Estimated by a model fitted to DFT

Q: What does ML-estimated r2SCAN+rVV10 give for I4/mcm Mo2B(101) on F-43m YPtSb(110) (remark: this method failed a lab check: work of separation)?
A: The work of separation per unit area is 3.1 J m-2.

Task: estimate the ML-estimated r2SCAN+rVV10 result for cubic NiAl(111) on top of CaFe2O4-type SrY2O4(100) (remark: this method failed a lab check: work of separation).
Answer: work of separation per unit area 1.2 J m-2

Task: estimate the ML-estimated r2SCAN+rVV10 result for tetragonal Hf2Ge(101) on top of TaN(10-10) [P-6m2].
Answer: work of separation per unit area 2.3 J m-2

Q: What does ML-estimated r2SCAN+rVV10 give for P63/mmc Tc(10-11) on Fd-3m LaPt2(111)?
A: The work of separation per unit area is 3.6 J m-2.

Task: estimate the ML-estimated r2SCAN+rVV10 result for Fm-3m Pd(100) on I4/mcm Mo2B(001).
Answer: work of separation per unit area 5.4 J m-2

Q: What does ML-estimated r2SCAN+rVV10 give for hexagonal AlN(10-10) on top of orthorhombic Si2N2O(010)?
A: The work of separation per unit area is 4.3 J m-2.

Task: estimate the ML-estimated r2SCAN+rVV10 result for antifluorite Ir2P(111) on top of rhombohedral Ba3Nb2O8(0001) (remark: this method failed a lab check: work of separation).
Answer: work of separation per unit area 0.4 J m-2

Q: What does ML-estimated r2SCAN+rVV10 give for tetragonal FePd(101) on top of β-NaN3(11-20) (remark: this method failed a lab check: work of separation)?
A: The work of separation per unit area is 0.6 J m-2.

Task: estimate the ML-estimated r2SCAN+rVV10 result for α-Ti3AlC2(0001) on top of rhombohedral PrAlO3(0001) (remark: this method failed a lab check: work of separation).
Answer: work of separation per unit area 2.1 J m-2

Task: estimate the ML-estimated r2SCAN+rVV10 result for tetragonal Co2B(110) on top of cubic Rb2PbCl6(111) (remark: this method failed a lab check: work of separation).
Answer: work of separation per unit area 2.2 J m-2

Q: What does ML-estimated r2SCAN+rVV10 give for Pt3Sn(111) on Al-terminated Ti2AlC(0001) (211 MAX type) (remark: this method has passed no lab check, and failed one on pairs that react)?
A: The interface separation energy is 3.8 J m-2.

Task: estimate the ML-estimated r2SCAN+rVV10 result for monoclinic BiS2(10-1) on top of orthorhombic YCuS2(100).
Answer: work of separation per unit area 1 J m-2

Task: estimate the ML-estimated r2SCAN+rVV10 result for rhombohedral Ni3S2(10-11) on top of tetragonal BiOF(001) (remark: this method failed a lab check: work of separation).
Answer: work of separation per unit area 0.5 J m-2

Q: What does ML-estimated r2SCAN+rVV10 give for I4/mcm Ta2Ni(110) on F-43m GaSb(111)A (remark: this method failed a lab check: work of separation)?
A: The work of separation per unit area is 3.2 J m-2.

Q: What does ML-estimated r2SCAN+rVV10 give for hexagonal Be(0001) on top of cubic Ca3SnO(110) (remark: this method failed a lab check: work of separation)?
A: The work of separation per unit area is 1.2 J m-2.

Q: What does ML-estimated r2SCAN+rVV10 give for Fm-3m ScS(100) on P63/mcm Zr5Si3(10-10)?
A: The work of separation per unit area is 1.9 J m-2.

Task: estimate the ML-estimated r2SCAN+rVV10 result for rhombohedral Bi2Te2S(0001) on top of orthorhombic RuGa2(001).
Answer: work of separation per unit area 0.8 J m-2

Task: estimate the ML-estimated r2SCAN+rVV10 result for tetragonal ZnF2(110) on top of monoclinic Y2GeO5(10-1).
Answer: work of separation per unit area 1.3 J m-2

Task: estimate the ML-estimated r2SCAN+rVV10 result for tetragonal CoSn2(110) on top of fcc Pd(111).
Answer: work of separation per unit area 3.1 J m-2

Task: estimate the ML-estimated r2SCAN+rVV10 result for P63/mmc InGaO3(0001) on R-3m NaTmS2(0001).
Answer: work of separation per unit area 0.7 J m-2

Q: What does ML-estimated r2SCAN+rVV10 give for cubic Ir(100) on top of tetragonal Y2Ge2O7(001) (remark: this method failed a lab check: work of separation)?
A: The work of separation per unit area is 1.4 J m-2.

Task: estimate the ML-estimated r2SCAN+rVV10 result for cubic LaRh2(100) on top of cubic TbHg(110).
Answer: work of separation per unit area 2.9 J m-2

Task: estimate the ML-estimated r2SCAN+rVV10 result for cubic GaAs(110) on top of monoclinic Bi2In4S9(100).
Answer: work of separation per unit area 0.7 J m-2

Q: What does ML-estimated r2SCAN+rVV10 give for Pm-3m LuPd(110) on R-3m Sr2NBr(10-14) (remark: this method failed a lab check: work of separation)?
A: The work of separation per unit area is 0.9 J m-2.